Surrogate-model predictions

anatase (TiO2), Ga on the Ti sublattice with Lu on the Ti sublattice as its nearest neighbour | ML-estimated HSE06 (remark: shallow levels aren't counted) | transition level above valence band (0/-1) 1.15 eV
BN (space group P63/mmc), interstitial Au diffusion, hexagonal, charge 0 | ML-estimated r2SCAN | kinetic barrier to long-range diffusion 0.19 eV
garnet Y3Al5O12, S_i, q = -2 | ML-predicted r2SCAN | migration barrier 1.19 eV
zinc-blende SiGe (space group F-43m), O at an interstitial site and an interstitial Ni atom side by side, an ordered alloy | ML-predicted HSE06 | binding energy (positive if they attract) (Fermi level at mid-gap) 0.37 eV
C (space group Fd-3m), Fe interstitial with a single Ge atom replacing C as its nearest neighbour | ML-HSE06 (remark: shallow levels aren't counted) | thermodynamic charge transition level (+1/0) from the valence band 3.48 eV
α-quartz SiO2 (space group P3221), nearest-neighbour pair of interstitial H and K occupying one Si site | surrogate HSE06 | pair binding energy (K_Si(-1) + H_i(+1) → K_Si–H_i(0)) 3.31 eV
4H-SiC, complex of a Sn atom occupying a Si site and a vacant Si site | ML-estimated HSE06 | binding energy of the -1 complex 0.14 eV
zinc-blende GaP (space group F-43m), complex of Mg in place of one Ga atom and a missing Ga atom | ML-HSE06 (remark: shallow levels aren't counted) | -3/-4 thermodynamic level (from VBM) 1.67 eV
diamond cubic Si (space group Fd-3m), complex of the Cr interstitial and P occupying one Si site at nearest-neighbour separation | estimated HSE06 | equilibrium binding energy at mid-gap -0.44 eV
wurtzite AlN, single Li atom replacing Al paired with an extra K atom between lattice sites at nearest-neighbour distance | ML-estimated HSE06 (remark: shallow levels aren't counted) | 0/-1 level relative to the VBM 1.29 eV
GaN (space group P63mc), Te migration by the interstitial mechanism, wurtzite, charge 0 | ML-estimated r2SCAN | migration energy 1.29 eV
Hf0.5Zr0.5O2 in hafnia's polar orthorhombic form, with Hf and Zr in alternate (001) planes, W at a Hf site paired with Zn on the Hf site | surrogate HSE06 | fixed-charge binding energy for W_Hf(+2) + Zn_Hf(+1) → W_Hf–Zn_Hf(+3) 0.17 eV
cubic AlAs, one Ni atom in place of a host Al atom directly beside an interstitial N atom | ML-HSE06 (remark: shallow levels aren't counted) | ε(+1/0) referenced to the valence band edge 0.12 eV
cubic GaAs, Si_Ga substitution beside Hf replacing a Ga atom | ML-HSE06 | binding energy (positive if they attract) (between neutral defects) -0.22 eV
zinc-blende CdTe (space group F-43m), complex of substitutional fluorine on the tellurium sublattice and fluorine on the tellurium site | estimated HSE06 | energy lowering upon pairing, F_Te(+1) + F_Te(+1) → F_Te–F_Te(+2) 0.23 eV
TiC (space group Fm-3m), vacancy-mediated P_Ti (V_Ti partner), rock-salt | ML-predicted r2SCAN | long-range migration barrier 4.67 eV